Estimated by a model fitted to DFT

ML-r2SCAN+rVV10 predicts that Ba$_3$P$_{14}$(010) covered by niobium phosphide (001) (remark: this method failed a lab check: work of separation) has an ideal work of separation (W$_{sep}$) of 2.09 J/m².
ML-r2SCAN+rVV10 predicts that PdCu$_3$(100) covered by zirconium monosulfide (001) has an ideal work of separation (W$_{sep}$) of 1.78 J/m².